Surrogate-model predictions

ML-r²SCAN+rVV10 run on film of fcc Cu(100) on half-Heusler LiZnN(110) (remark: this method failed a lab check: work of separation) finished: work of interfacial separation = 2 J/m2
ML-r²SCAN+rVV10 run on P63/mmc Er(0001) on Fdd2 Ba3P4(100) (remark: this method failed a lab check: work of separation) finished: work of interfacial separation = 2.23 J/m2
ML-r²SCAN+rVV10 run on film of cubic GeTe(110) on cubic CdSe(100) finished: work of interfacial separation = 0.41 J/m2
ML-r²SCAN+rVV10 run on film of hexagonal TaB2(10-12) on cubic TiRu(100) finished: work of interfacial separation = 5.42 J/m2
ML-r²SCAN+rVV10 run on Cmcm CaTi2O4(010) on R-3m B6P(01-12) (remark: this method failed a lab check: work of separation) finished: work of interfacial separation = 3.27 J/m2
ML-r²SCAN+rVV10 run on film of cubic MgAg(110) on tetragonal KInTe2(100) (remark: this method failed a lab check: work of separation) finished: work of interfacial separation = 0.67 J/m2
ML-r²SCAN+rVV10 run on cubic perovskite-structured SrMoO3(110)/Sr(001) interface (remark: this method has passed no lab check, and failed one on pairs that react) finished: work of separation (WoS) = 1.39 J/m2
ML-r²SCAN+rVV10 run on film of tetragonal W5Si3(101) on monoclinic Ta2O5(100) (remark: this method failed a lab check: work of separation) finished: work of interfacial separation = 1.85 J/m2
ML-r²SCAN+rVV10 run on film of scheelite-type CaZnF4(001) on antiperovskite K3OI(100) finished: work of interfacial separation = 1.65 J/m2
ML-r²SCAN+rVV10 run on film of hexagonal V2AlC(0001) on fcc Pt(100) finished: work of interfacial separation = 6.39 J/m2
ML-r²SCAN+rVV10 run on film of tetragonal FePt(100) on fcc Pt(111) finished: work of interfacial separation = 4.6 J/m2
ML-r²SCAN+rVV10 run on film of cubic ScB12(111) on rutile RuO2(101) finished: work of interfacial separation = 3.87 J/m2
ML-r²SCAN+rVV10 run on film of cubic TiC(100) on orthorhombic MoP2(021) finished: work of interfacial separation = 1.77 J/m2
ML-r²SCAN+rVV10 run on film of P-AuBr(001) on cubic AgBr(100) finished: work of interfacial separation = 0.36 J/m2
ML-r²SCAN+rVV10 run on film of C15 YPt2(100) on tetragonal PtS(101) (remark: this method failed a lab check: work of separation) finished: work of interfacial separation = 2.62 J/m2
ML-r²SCAN+rVV10 run on film of tetragonal VNi3(101) on orthorhombic BaAu2P4(001) (remark: this method failed a lab check: work of separation) finished: work of interfacial separation = 3.88 J/m2
ML-r²SCAN+rVV10 run on Pm-3n Mo3Ga(110) on P3221 SiO2(01-11) (remark: this method failed a lab check: work of separation) finished: work of interfacial separation = 2.42 J/m2
ML-r²SCAN+rVV10 run on film of rock-salt KF(100) on cubic Rb2TeCl6(100) finished: work of interfacial separation = 0.18 J/m2
ML-r²SCAN+rVV10 run on film of D03 Fe3Si(100) on cubic Li2Te(111) (remark: this method failed a lab check: work of separation) finished: work of interfacial separation = 0.92 J/m2
ML-r²SCAN+rVV10 run on film of hexagonal Tc(0001) on anti-ThCr2Si2-type La2BiO2(101) finished: work of interfacial separation = 2.04 J/m2
ML-r²SCAN+rVV10 run on film of TiO2(100) [P4_2/mnm] on layered antiperovskite Na4OI2(001) finished: work of interfacial separation = 0.4 J/m2
ML-r²SCAN+rVV10 run on W-terminated CuAl2-structured W2B(001)/Fe(110) interface (remark: this method has passed no lab check, and failed one on pairs that react) finished: work of separation (WoS) = 5.65 J/m2
ML-r²SCAN+rVV10 run on P6/mmm YB2(10-11) on Fm-3m CaF2(110) (remark: this method failed a lab check: work of separation) finished: work of interfacial separation = 1.04 J/m2
ML-r²SCAN+rVV10 run on film of bcc Mo(100) on fcc Al(111) finished: work of interfacial separation = 4.45 J/m2